Approximate values: calculated results with some random noise added.

With exchange and correlation described by approximate hybrid DFT (HSE06), the energy at the top of the highest solute-atom jump for the S–vacancy pair moving on the As sublattice in aluminum arsenide (-2 charge state) is about 2.3 eV.
For the energy at the As site in bulk In0.25Ga0.75As relative to the main interface site for P_As at the In0.25Ga0.75As/GaAs(001) interface (1.56×10¹⁴ cm⁻²), the approximate hybrid DFT (HSE06) value is 0.00 eV.
Our approximate r2SCAN+rVV10 with HSE06 band edges estimate of the band offset CBM(film) − CBM(substrate) for Si3N4(11-20) [P6_3/m] on top of InGaO3(0001) [P6_3/mmc] is about 1.8 eV.
The approximate hybrid DFT (HSE06) value of the migration barrier for 3D diffusion for Li migration by the interstitial mechanism in ZnS (F-43m, zinc-blende, charge +1) is about 0.14 eV.
With approximate DFT (r2SCAN), the binding energy of the solute-vacancy pair (positive when bound) for the Zr–vacancy pair moving on the Pt sublattice in platinum is about -0.07 eV.
The short answer is that the approximate r2SCAN with HSE06 band edges n-type Schottky barrier for Ti2Cu3 on GaAs(110) (remark: this method failed its lab check) is about 0.6 eV.
If you need the band offset CBM(top layer) − CBM(bottom layer) for a SnS2/ZrSSe heterobilayer, approximate r2SCAN+rVV10 with HSE06 band edges gives about 0.2 eV.
Evaluating the E_bind (neutral pair from neutral constituents, energy released on pairing) for Cl on O's site next to La on Zr's site in monoclinic ZrO2 (P21/c) with approximate hybrid DFT (HSE06) gives 5.0 eV.
The short answer is that the approximate DFT (r2SCAN) free energy change per solute atom on segregation from the bulk to grain boundaries for O in Ag at 850 K is -0.3 eV.
Checked the approximate r2SCAN+rVV10 ideal work of separation (unrelaxed) for the PtTe2 monolayer/NbSe2 interface and got 1.0 J m⁻².
